| Compound | Method | Unrelaxed work of separation [J/m²] |
|---|---|---|
| monolayer GaSe on Bi(01-12) | ML-r2SCAN+rVV10 | 0.28 |